| Compound | Space group | Functional | Predicted band gap with spin-orbit coupling [eV] |
|---|---|---|---|
| Sc₅Al₁₀Pt₉Au₆ intermetallic | P6₃/mmc, hexagonal | ML-DFT (r2SCAN) | 0.0 |